ML estimates for possibly hypothetical materials (not calculations)

Gd(OH)2Cl (P21/m)
functional: ML-r2SCAN and r2SCAN+rVV10
static k value: 10

Se5Sn4Sr (Immm, no. 71)
functional: ML-r2SCAN
static k value: 202

Sr10Hf2Mn3Te5O30 (Pmn21)
functional: ML-PBEsol+U
static k value: 21

Cl4Gd2Te (C2/c, no. 15)
functional: ML-r2SCAN and HSE06
static k value: 13

F7Mn2Rb3 (Cm, no. 8)
functional: ML-r2SCAN+U+rVV10 and HSE06
static k value: 8

Ca2IrO4 (Pbca)
functional: ML-PBEsol+U
static k value: 18

silver thiophosphate (Ag3PS4) (Pmn2_1, no. 31)
functional: ML-r2SCAN
static k value: 10

O4SrTi3 (P2_1, no. 4)
functional: ML-r2SCAN+U, with HSE06's ε∞
static k value: 20

Ho2O2Se (P-3m1)
functional: ML-r2SCAN
static k value: 13

F5OSrV (P-1, no. 2)
functional: ML-r2SCAN and HSE06
static k value: 8

O6VW3 (Cmc2_1, no. 36)
functional: ML-r2SCAN, with HSE06's ε∞
static k value: 15

Ag2CdTe4Ti (I-4, no. 82)
functional: ML-r2SCAN+rVV10
static k value: 13